These calculated values have been blurred a little, so none is exact

compound & system & functional & remark & result \\
\hline
α-quartz SiO2 & Sn at a Si site paired with a F_i interstitial & approximate HSE06 & Sn_Si–F_i can rearrange into a lower defect; F_i can rearrange into a lower defect & fixed-charge binding energy (q = -1) 1.35 eV \\
rutile TiO2 & O vacancy and one F atom in place of a host O atom on neighbouring sites & approximate HSE06 & sensitive to the host's soft mode & reaction energy gain for F_O(0) + v_O(0) → F_O–v_O(0) -0.15 eV \\